Machine-learning estimates, not calculations

## monoclinic hafnium oxide, oxygen vacancy next to chromium in an interstitial position
surrogate hybrid DFT (HSE06) results
remark: shallow levels aren't counted
transition level above valence band (+2/+1): 3.43 eV

## θ-alumina (C2/m), oxygen vacancy next to carbon in an interstitial position
ML-hybrid DFT (HSE06) results
remark: shallow levels aren't counted
transition level above valence band (-1/-2): 5.69 eV